Surrogate-model predictions (not calculations):

Compound; Symmetry; Functional; Young's modulus [GPa]
CeSeSi; #62; ML-r²SCAN+rVV10; 110